wurtzstannite silver zinc tin sulfide, V_Ag by ML-DD-RSH-CAM (remark: further charges may be stable) => (0/1-) acceptor level above the valence band 0.10 eV
Cu2MoO4 (space group Fddd), P on O's site by ML-r2SCAN with HSE06 band edges (remark: further charges may be stable) => (0/1-) acceptor level above the valence band 1.09 eV
Rh4InSb3 (space group Pm), (100) surface by ML-DFT (r2SCAN) => work function Φ 4.61 eV
Mg2HgMn2Se5(001) surface (space group #119), from the bulk band edges by ML-hybrid DFT (HSE06) => ionization energy 6.38 eV
monolayer Sb2Te3 on Pd(100) by ML-r2SCAN+rVV10 => Wad (unrelaxed) 2.36 J/m2
Sr3P2 (strontium phosphide) (space group #62) by ML-r2SCANh (remark: without LO-TO splitting) => highest phonon wavenumber at q = 0 (without LO–TO splitting) 266 cm-1
Ge17Sb28Se35S20 glass by an ML model of a learned potential => density ρ 4.53 g/cc
Bi(0001) in contact with bixbyite-type Sc2O3(110) by ML-r2SCAN+rVV10 with HSE06 band edges => Ec − EF at the interface 2.93 eV
film of hexagonal Re(0001) on cubic Cu(100), fit 4 by ML-r2SCAN+rVV10 (remark: this method failed a lab check) => ideal work of separation (W_sep) 4.05 J/m2
CoAl3Ge (space group #129) by ML-r2SCAN+rVV10 => estimated energy band gap 0.00 eV
TiN(001) on Si2N2O(010) (sinoite structure) by ML-r2SCAN+rVV10 with HSE06 band edges => Ec − EF at the interface 3.71 eV
amorphous Si65P21Y7Zn7 oxide by ML-r2SCAN with HSE06's shift (remark: a learned potential made the glass; this method failed a lab check) => estimated Tauc bandgap Eg 6.71 eV
KSb0.75Nb0.25O3/LaLu0.5Al0.5O3 heterojunction, pseudomorphic on LaScO3(001) by an ML model of a dielectric-dependent hybrid+SOC (remark: this method failed a lab check) => valence band offset (first layer relative to the second layer) -0.58 eV
B2Al4O9 (space group #55) by ML-DFT (r2SCAN) => hole effective mass mh* 5.8 m0
Hf2Be3Bi(11-23) surface (space group #166) by ML-r2SCAN+rVV10 => work function Φ 3.96 eV
BePb on amorphous ZrO2 by ML-DFT (r2SCAN) (remark: a learned potential made the glass; this method failed a lab check) => effective work function 3.73 eV
Nd3Y3Ge4O17 (space group #15) by ML-hybrid DFT (HSE06) => high-frequency dielectric constant 3.42
Sr2AlSbO6 (space group P21/c), Sr migration by the vacancy mechanism, charge: 2, path: the easiest by ML-HSE06 on a learned potential's paths => Em 3.62 eV
Ag15CuCd8Si8S32(010) surface (space group #1), from the bulk band edges by ML-r2SCAN+rVV10 => ionization energy 5.72 eV
KMnBr3·2H2O (space group #2) by ML-r2SCAN+U (remark: without LO-TO splitting) => highest phonon wavenumber at q = 0 (without LO–TO splitting) 3660 cm-1
ordered Mg0.6Zn0.4Te (space group #119) by ML-r2SCAN+rVV10 => electron band mass 0.183 m0
ZrRuCr (space group #74) by ML-hybrid DFT (HSE06) => estimated energy band gap 0.00 eV
Zr19C47H34 glass (ρ = 1.889 g/cm³) by ML-r2SCAN+rVV10 (remark: a learned potential made the glass) => tensile modulus 118 GPa
DyNb6Ge6(0001) surface (space group #191) by ML-DFT (r2SCAN) => adsorption energy E_ads of H at the r2SCAN level -1.09 eV